Surrogate-model predictions

{"formula": "Pnma NiSi(001) on Pmc21 ScAlN2(010) [wurtzite (10-10)]", "xc": "ML-estimated r2SCAN+rVV10", "remark": "this method failed a lab check: work of separation", "work of separation [J/m²]": 3.75}
{"formula": "cubic TmIn₃(111) on cubic HfRu(100)", "xc": "ML-estimated r2SCAN+rVV10", "work of separation [J/m²]": 3.44}
{"formula": "Fd-3m LaRh2(110) on Fm-3m SrO(100)", "xc": "ML-estimated r2SCAN+rVV10", "remark": "this method failed a lab check: work of separation", "work of separation [J/m²]": 1.47}
{"formula": "tetragonal Nb₄N₅(100) on orthorhombic WTe₂(001)", "xc": "ML-estimated r2SCAN+rVV10", "work of separation [J/m²]": 0.86}
{"formula": "V(110) on Y₂SiO₅(1̄11)", "xc": "ML-estimated r2SCAN+rVV10", "remark": "this method failed a lab check: a work of adhesion's change between two substrates", "work of separation [J/m²]": 1.59}
{"formula": "orthorhombic Ag₃AsS₄(010) on tetragonal CuPN₂(110)", "xc": "ML-estimated r2SCAN+rVV10", "work of separation [J/m²]": 0.86}
{"formula": "hexagonal LaGa₂(0001) on cubic Rb₂TeCl₆(111)", "xc": "ML-estimated r2SCAN+rVV10", "remark": "this method failed a lab check: work of separation", "work of separation [J/m²]": 2.85}
{"formula": "cubic SnTe(110) on SnSe(100) (Pnma)", "xc": "ML-estimated r2SCAN+rVV10", "work of separation [J/m²]": 0.41}
{"formula": "monoclinic ZrTe₃(001) on cubic Ge(100)", "xc": "ML-estimated r2SCAN+rVV10", "remark": "this method failed a lab check: work of separation", "work of separation [J/m²]": 0.7}
{"formula": "cubic Bi₂Ru₂O₇(111) on tetragonal CoPt(101)", "xc": "ML-estimated r2SCAN+rVV10", "work of separation [J/m²]": 1.81}
{"formula": "tetragonal MnPt(001) on tetragonal TaP(001)", "xc": "ML-estimated r2SCAN+rVV10", "work of separation [J/m²]": 4.59}
{"formula": "Pm-3m RbMnF3(100) on F-43m InP(100)", "xc": "ML-estimated r2SCAN+rVV10", "work of separation [J/m²]": 0.91}
{"formula": "P-3m1 Co2AlSi2(0001) on Immm RbO(011)", "xc": "ML-estimated r2SCAN+rVV10", "remark": "this method failed a lab check: work of separation", "work of separation [J/m²]": 0.59}
{"formula": "monoclinic AlGa₃N₄(010) [wurtzite (11-20)] on cubic CuCl(110)", "xc": "ML-estimated r2SCAN+rVV10", "work of separation [J/m²]": 0.98}
{"formula": "Cmcm Sr3Sn2O7(100) on Ibam SiS2(010)", "xc": "ML-estimated r2SCAN+rVV10", "work of separation [J/m²]": 0.31}
{"formula": "cubic HfB₁₂(110) on cubic NbRuSb(110)", "xc": "ML-estimated r2SCAN+rVV10", "remark": "this method failed a lab check: work of separation", "work of separation [J/m²]": 3.58}
{"formula": "cubic BaSnO₃(110) on rhombohedral B₆P(101̄1)", "xc": "ML-estimated r2SCAN+rVV10", "work of separation [J/m²]": 3.29}
{"formula": "hexagonal BN(0001) on tetragonal PbF₄(001)", "xc": "ML-estimated r2SCAN+rVV10", "work of separation [J/m²]": 0.42}
{"formula": "hexagonal ZrB₂(101̄1) on cubic PtAl(100)", "xc": "ML-estimated r2SCAN+rVV10", "work of separation [J/m²]": 3.03}
{"formula": "Pnnm CrB4(001) on C2/c CaGa4O7(100)", "xc": "ML-estimated r2SCAN+rVV10", "remark": "this method failed a lab check: work of separation", "work of separation [J/m²]": 2.14}
{"formula": "tetragonal Pt₂Si(112) on cubic CuS₂(100)", "xc": "ML-estimated r2SCAN+rVV10", "work of separation [J/m²]": 1.24}
{"formula": "trigonal HfS₂(0001) on cubic PrN(100)", "xc": "ML-estimated r2SCAN+rVV10", "work of separation [J/m²]": 0.66}
{"formula": "cubic PrMg(100) on rhombohedral SbI₃(0001)", "xc": "ML-estimated r2SCAN+rVV10", "remark": "this method failed a lab check: work of separation", "work of separation [J/m²]": 1.85}
{"formula": "orthorhombic Pt₂Ge₃(100) on trigonal CaI₂(0001)", "xc": "ML-estimated r2SCAN+rVV10", "remark": "this method failed a lab check: work of separation", "work of separation [J/m²]": 0.29}
{"formula": "cubic Cu₁₅Si₄(100) on cubic Tl₂PtCl₆(100)", "xc": "ML-estimated r2SCAN+rVV10", "remark": "this method failed a lab check: work of separation", "work of separation [J/m²]": 0.64}
{"formula": "cubic CoSi(100) on cubic MgO(100)", "xc": "ML-estimated r2SCAN+rVV10", "remark": "this method failed a lab check: work of separation", "work of separation [J/m²]": 1.27}
{"formula": "Im-3m Ta(111) on Fd-3m ZnAl2O4(100)", "xc": "ML-estimated r2SCAN+rVV10", "remark": "this method failed a lab check: work of separation", "work of separation [J/m²]": 3.52}
{"formula": "Cu(001) on Ti-ended Ti₃SiC₂(0001)", "xc": "ML-estimated r2SCAN+rVV10", "remark": "this method has passed no lab check, and failed one on pairs that react", "work of separation [J/m²]": 4.29}
{"formula": "monoclinic Ca₃V₂O₈(112̄) on orthorhombic Ag₂O₃(010)", "xc": "ML-estimated r2SCAN+rVV10", "work of separation [J/m²]": 1.57}
{"formula": "cubic ZrRu(110) on orthorhombic Ca₂Si(100)", "xc": "ML-estimated r2SCAN+rVV10", "remark": "this method failed a lab check: work of separation", "work of separation [J/m²]": 1.73}
{"formula": "R-3m NaInSe2(10-14) on P-421m BaTe3(001)", "xc": "ML-estimated r2SCAN+rVV10", "work of separation [J/m²]": 0.27}
{"formula": "P63/mmc Pm(0001) on Pmmn Ag3Sn(001)", "xc": "ML-estimated r2SCAN+rVV10", "work of separation [J/m²]": 2.41}